At the ML-r²SCAN+U and PBEsol+U level, Ba3Mn2O6 (space group P-1) shows a high-frequency relative permittivity of 5.3.
According to ML-r²SCAN, KPbZrVO6 (space group Cc) has an ε_elec from r2SCAN of 4.8.
According to ML-r²SCAN and r²SCAN+rVV10, Mg5Te4S (space group I-4m2) has a high-frequency relative permittivity of 4.8.
According to ML-HSE, IrSi2O6 (space group Pnma) has a high-frequency relative permittivity of 4.0.
According to ML-HSE, Tl2Au2O4 (space group P21/c) has a high-frequency relative permittivity of 6.2.
According to ML-HSE, ScInGeS4 (space group P21) has a high-frequency relative permittivity of 6.5.
At the ML-r²SCAN level, CuSnO3 (space group Cmcm) shows a high-frequency relative permittivity of 5.4.
According to ML-r²SCAN+U and HSE06, LaFe7O12 (space group Im-3) has a high-frequency relative permittivity of 5.9.